Machine-learning estimates, not calculations

When Fd-3m PrPt2(111) on Im-3m Fe(110) is calculated with ML-predicted r²SCAN+rVV10, the work of separation (WoS) is 3.7 J m⁻². We ran ML-predicted r²SCAN+rVV10 on Fm-3m AcH2(111) on Pm-3m RuAl(111) and found that its work of separation (WoS) is 3.5 J m⁻². When Pnma Cr3C(011) on Fm-3m LiBr(100) is calculated with ML-predicted r²SCAN+rVV10 (remark: this method failed a lab check: work of separation), the work of separation (WoS) is 0.6 J m⁻². When cubic ScPtSb (100)/cubic NaCl (100) is calculated with ML-predicted r²SCAN+rVV10, the work of separation (WoS) is 0.4 J m⁻². When rhombohedral HgIn (10-14)/cubic NbO (100) is calculated with ML-predicted r²SCAN+rVV10, the work of separation (WoS) is 2.2 J m⁻². When hexagonal Ta2AlC (0001)/tetragonal Ti5Se4 (100) is calculated with ML-predicted r²SCAN+rVV10, the work of separation (WoS) is 2.2 J m⁻². We ran ML-predicted r²SCAN+rVV10 on tetragonal FeNi (101)/tetragonal TeO2 (101) (remark: this method failed a lab check: work of separation) and found that its work of separation (WoS) is 1.9 J m⁻². When P6/mmm NbAu2(10-10) on P-62m Pd2Si(11-21) is calculated with ML-predicted r²SCAN+rVV10, the work of separation (WoS) is 3.9 J m⁻². We ran ML-predicted r²SCAN+rVV10 on Ruddlesden-Popper Ba2ZrS4 (001)/stannite Ag2ZnSnS4 (001) and found that its work of separation (WoS) is 0.6 J m⁻². We ran ML-predicted r²SCAN+rVV10 on β-WP2 (010)/tetragonal Nb4O5 (100) and found that its work of separation (WoS) is 3.5 J m⁻². We ran ML-predicted r²SCAN+rVV10 on monoclinic TiS3 (001)/tetragonal Sr4As2O (101) and found that its work of separation (WoS) is 0.7 J m⁻². We ran ML-predicted r²SCAN+rVV10 on P63/mmc Mg(10-10) on P6/mmm CoSn(0001) and found that its work of separation (WoS) is 2.4 J m⁻². When rhombohedral RbTmO2 (0001)/rhombohedral SmSI (0001) is calculated with ML-predicted r²SCAN+rVV10, the work of separation (WoS) is 0.3 J m⁻². When monoclinic Co2Al9 (001)/cubic ScSe (100) is calculated with ML-predicted r²SCAN+rVV10, the work of separation (WoS) is 1.6 J m⁻². We ran ML-predicted r²SCAN+rVV10 on bcc W (110)/monoclinic Co2Al9 (101) and found that its work of separation (WoS) is 4.3 J m⁻². We ran ML-predicted r²SCAN+rVV10 on rhombohedral Ba2BiSbO6 (11-20)/monoclinic HfS3 (001) and found that its work of separation (WoS) is 0.3 J m⁻².